Compound	Space group	Method	Maximum ρλ over the transport axes [×10⁻¹⁶ Ω m²]
Zn7Ag5IrAu8	P4/mmm	ML-r2SCAN	16.5
intermetallic Al12Ga3Cu2Ir	P4/mmm, no. 123	ML-r2SCAN	21.7
intermetallic MgCu7Ni8Rh8	P4/nmm, no. 129	ML-r2SCAN	16.8
aluminum nitride (Al2N)	Pmn2_1, no. 31	ML-r2SCAN	74
intermetallic Ta6VAl	Cmmm, no. 65	ML-r2SCAN	17.3
intermetallic GaFe2	P6_3/mmc, no. 194	ML-r2SCAN	13.1
Sr3IrIn3As2	P-62m	ML-r2SCAN	53
intermetallic Mn3Cs	P4/mmm, no. 123	ML-r2SCAN	131
intermetallic Ti3InAg2	P4/mmm, no. 123	ML-r2SCAN	34.5
ScLa9P4S5	P3m1, no. 156	ML-r²SCAN+rVV10	32.2
lanthanum rhodium palladium germanide (La2RhPd3Ge4)	P-4m2, no. 115	ML-r2SCAN	45.9
Ir3AgZn4Al3La2	C2/m, no. 12	ML-r2SCAN	29.2
magnesium indium oxide (Mg9In3O2)	C2, no. 5	ML-r2SCAN	30.5
intermetallic Ta2Sc9Al	P4/mmm, no. 123	ML-r2SCAN	40.6
intermetallic Hf4Ti2Mn9Ir3	Pm, no. 6	ML-r2SCAN	49.2
intermetallic Au5ZnY4	P-1, no. 2	ML-r2SCAN	24.5